Machine-learning estimates, not calculations

Task: estimate the ML-predicted HSE06 result for vacancy-mediated Se_O (V_O partner) in the 0 charge state in monoclinic HfO2.
Answer: energy barrier for diffusion (excluding formation) 3.36 eV

Task: estimate the estimated HSE06 result for Ca(B) diffusing via V(B) in the -2 charge state in BAs in F-43m (zinc-blende).
Answer: migration barrier 3.73 eV

Task: estimate the surrogate HSE06 result for interstitial silver diffusion in HfSiO4 in I41/amd (zircon-type, charge +2).
Answer: migration enthalpy 0.26 eV

Task: estimate the estimated r2SCAN result for the +3 state of diffusing La interstitials in zinc-blende ZnTe.
Answer: migration barrier 1.25 eV

Task: estimate the surrogate r2SCAN result for Pd atom at an interstitial site carrying total charge +2 in Ga2O3 in C2/m (β-phase).
Answer: kinetic barrier to long-range diffusion 0.78 eV

Q: What does estimated r2SCAN give for Co atom at an interstitial site in charge state +1 in CdTe (zinc-blende)?
A: The energy barrier for diffusion (excluding formation) is 0.49 eV.

Task: estimate the ML-r2SCAN result for interstitial In [0] in silicon.
Answer: migration barrier 1.2 eV

Task: estimate the surrogate r2SCAN result for Cu on interstitial sites in charge state +2 in bulk hexagonal BN.
Answer: migration barrier 0.28 eV

Q: What does ML-r2SCAN give for P_int [+3] in quartz-type GeO2?
A: The kinetic barrier to long-range diffusion is 1.43 eV.

Task: estimate the surrogate r2SCAN result for Pt atom at an interstitial site with charge 0 in MgO in Fm-3m (rock-salt).
Answer: migration barrier 0.87 eV

Task: estimate the ML-HSE06 result for the -3 state of Cd_Y + V_Y complex in YOF in R-3m (rhombohedral).
Answer: activation energy for migration 2.95 eV

Task: estimate the estimated r2SCAN result for N in interstitial configuration carrying total charge +3 in wurtzite ZnO.
Answer: diffusion barrier 1.33 eV

Q: What does estimated r2SCAN give for the -1 state of the Sb interstitial in WS2 in P63/mmc (bulk 2H)?
A: The migration barrier is 1.14 eV.

Q: What does ML-HSE06 give for migration of interstitial platinum in LaAlO3 in R-3c (rhombohedral, charge 0)?
A: The migration barrier is 1.47 eV.

Q: What does ML-r2SCAN give for Ru-site W with an adjacent Ru vacancy in Ru (hcp)?
A: The long-range migration barrier is 2.44 eV.

Q: What does ML-HSE06 give for Sb migration by the interstitial mechanism in AlN in P63mc (wurtzite, charge +3)?
A: The kinetic barrier to long-range diffusion is 2.07 eV.

Task: estimate the surrogate HSE06 result for interstitial Ru [+3] in MoS2 in P63/mmc (bulk 2H).
Answer: hopping barrier for long-range diffusion 1.38 eV

Task: estimate the ML-estimated r2SCAN result for C on As moving with a neighbouring V_As in the -2 charge state in zinc-blende AlAs.
Answer: diffusion barrier 2.56 eV

Q: What does ML-HSE06 give for mobile interstitial Nb in charge state +3 in Sc2O3 (bixbyite)?
A: The kinetic barrier to long-range diffusion is 2.17 eV.

Q: What does ML-estimated r2SCAN give for Te on the O site paired with a O vacancy in charge state 0 in hexagonal La2O3?
A: The hopping barrier for long-range diffusion is 3.08 eV.

Q: What does ML-predicted r2SCAN give for interstitial B in charge state 0 in α-quartz SiO2?
A: The diffusion barrier is 2.14 eV.

Q: What does estimated r2SCAN give for Au(Ti) diffusing via V(Ti) in TiSi2 (C54)?
A: The activation energy for migration is 4.57 eV.

Task: estimate the ML-r2SCAN result for mobile interstitial Cr in charge state +2 in HfZrO4 in Pc (ordered ferroelectric).
Answer: hopping barrier for long-range diffusion 2.38 eV

Q: What does ML-estimated r2SCAN give for the interstitial Co atom in the +3 charge state in Al2O3 in C2/m (θ-phase)?
A: The migration enthalpy is 1.33 eV.

Q: What does ML-r2SCAN give for H in interstitial configuration carrying total charge -1 in SnO in P4/nmm (tetragonal)?
A: The hopping barrier for long-range diffusion is 0.49 eV.

Task: estimate the ML-predicted r2SCAN result for interstitial Hf carrying total charge +4 in GaAs in F-43m (zinc-blende).
Answer: migration barrier 2.15 eV

Task: estimate the surrogate r2SCAN result for C on the Ni site paired with a Ni vacancy in NiSi in Pnma (orthorhombic).
Answer: diffusion barrier 1.92 eV

Q: What does ML-estimated r2SCAN give for the -2 state of Zr_C with a neighbouring V_C in SiC (3C)?
A: The kinetic barrier to long-range diffusion is 5.29 eV.

Q: What does estimated r2SCAN give for Mg(C) diffusing via V(C) [0] in C in Fd-3m (diamond-cubic)?
A: The rate-limiting migration barrier is 7.73 eV.

Task: estimate the ML-r2SCAN result for Fe_i in charge state 0 in Cu2O (cuprite).
Answer: rate-limiting migration barrier 0.51 eV

Task: estimate the ML-r2SCAN result for B migration by the interstitial mechanism in ZrO2 in P21/c (monoclinic, charge +1).
Answer: hopping barrier for long-range diffusion 1.11 eV

Task: estimate the surrogate r2SCAN result for the +1 state of Mo atom at an interstitial site in GaP (zinc-blende).
Answer: long-range migration barrier 1.21 eV